Machine-learning estimates, not calculations

FeRh(100)/Zr2Si(211) by surrogate r²SCAN+rVV10 -> work of separation 3.71 J/m^2
Fm-3m Cu(111) on Fm-3m YB12(100) by surrogate r²SCAN+rVV10 -> work of separation 3.01 J/m^2